Surrogate-model predictions for known or invented materials

With ML-r²SCAN+rVV10, we obtain for BaSiF6 (10-10) on NaCl (100) an interface dipole barrier of 0.17 eV.